Rough figures, taken from calculations and perturbed at random.

The predicted segregation energy from bulk In₀.₅Ga₀.₅P for Cd substituting for Ga or In at the In₀.₅Ga₀.₅P/GaAs(001) interface (at a coverage of 1.56 × 10¹⁴ atoms cm⁻²), using approximate r2SCAN meta-GGA, is about -0.19 eV.
In the approximate r2SCAN meta-GGA description of Sb in place of Ge or Si at the interface of Si0.5Ge0.5 on Si(110) (1.19×10¹⁴ per cm²) (remark: the alloy is an ordered stand-in), the segregation energy from bulk Si₀.₅Ge₀.₅ is 0.0 eV.
Next is O as an interstitial at the interface of Ge on Si0.25Ge0.75(001) (1.59×10¹⁴ per cm²) (remark: the alloy is an ordered stand-in), where approximate HSE06 hybrid DFT puts the E_seg (from bulk Ge) at about -1.79 eV.
As for the Si₀.₅Ge₀.₅/Si(001) heterostructure with an interfacial Ge or Si atom replaced by In (at a coverage of 1.69 × 10¹⁴ atoms cm⁻²) (remark: the alloy is an ordered stand-in), the E_seg (from bulk Si) with approximate HSE06 hybrid DFT comes out at -0.34 eV.
Based on approximate HSE06 hybrid DFT, the E_seg (from bulk Ge) for Ge on (001)-oriented Si₀.₂₅Ge₀.₇₅ with Se occupying Ge or Si lattice sites at the interface (at a coverage of 1.59 × 10¹⁴ atoms cm⁻²) (remark: the alloy is an ordered stand-in) is estimated at -0.08 eV.
For Bi in place of As at the interface of Al0.5Ga0.5As on GaAs(001) (1.56×10¹⁴ per cm²), the segregation energy from bulk Al₀.₅Ga₀.₅As expected from approximate r2SCAN meta-GGA is -0.2 eV.
For Ge substituting for Al or Ga at the Al₀.₂₅Ga₀.₇₅As/GaAs(001) interface (at a coverage of 0.78 × 10¹⁴ atoms cm⁻²), the approximate r2SCAN meta-GGA segregation energy from bulk Al₀.₂₅Ga₀.₇₅As is 0.03 eV.
The approximate HSE06 hybrid DFT result for the segregation energy from bulk InP of Sc substituting for Ga or In at the In₀.₅Ga₀.₅As/InP(001) interface (at a coverage of 1.43 × 10¹⁴ atoms cm⁻²) is -0.04 eV.
Within approximate HSE06 hybrid DFT, the segregation energy from bulk Al₀.₅Ga₀.₅As for the Al₀.₅Ga₀.₅As/GaAs(001) heterostructure with an interfacial As atom replaced by Bi (at a coverage of 1.56 × 10¹⁴ atoms cm⁻²) comes to -0.2 eV.
For reference, the approximate r2SCAN meta-GGA segregation energy from bulk InP for Ge substituting for Al or In at the In₀.₅Al₀.₅As/InP(001) interface (at a coverage of 0.72 × 10¹⁴ atoms cm⁻²) is -0.08 eV.
Estimated segregation energy from bulk GaAs for Sc substituting for Al or Ga at the Al₀.₂₅Ga₀.₇₅As/GaAs(001) interface (at a coverage of 1.56 × 10¹⁴ atoms cm⁻²) (approximate HSE06 hybrid DFT): -0.07 eV.
The approximate HSE06 hybrid DFT result for the E_seg (from bulk Ge) of Mg_Ge or Mg_Si at the Ge/Si(111) interface (at a coverage of 1.95 × 10¹⁴ atoms cm⁻²) is 0.1 eV.
Approximate r2SCAN meta-GGA puts the segregation energy from bulk Si₀.₅Ge₀.₅ for substitutional P on Ge or Si sites at the Si₀.₅Ge₀.₅/Ge(001) interface (at a coverage of 0.78 × 10¹⁴ atoms cm⁻²) (remark: the alloy is an ordered stand-in) at about 0.09 eV.
System: Ge on (001)-oriented Si₀.₂₅Ge₀.₇₅ with Al occupying Ge or Si lattice sites at the interface (at a coverage of 0.79 × 10¹⁴ atoms cm⁻²) (remark: the alloy is an ordered stand-in); functional: approximate r2SCAN meta-GGA; segregation energy from bulk Si₀.₂₅Ge₀.₇₅: -0.1 eV.
This section concerns Cl as an interstitial at the interface of Ge on Si(001) (1.69×10¹⁴ per cm²) (remark: another sort of site lies lower), whose E_seg (from bulk Si) in approximate HSE06 hybrid DFT is about 0.0 eV.
The E_seg (from bulk Ge) that approximate HSE06 hybrid DFT assigns to substitutional In on the Ge site at the GaAs/Ge(001) interface (at a coverage of 1.55 × 10¹⁴ atoms cm⁻²) is -0.7 eV.
If approximate HSE06 hybrid DFT is used for Na as an interstitial at the interface of Ge on Si0.25Ge0.75(001) (1.59×10¹⁴ per cm²) (remark: the alloy is an ordered stand-in), the resulting segregation energy from bulk Si₀.₂₅Ge₀.₇₅ is about 0.0 eV.
This section concerns the copper interstitial at the interface between In₀.₂₅Ga₀.₇₅As and the GaAs(001) substrate (at a coverage of 0.78 × 10¹⁴ atoms cm⁻²), whose segregation energy from bulk GaAs in approximate r2SCAN meta-GGA is -0.13 eV.
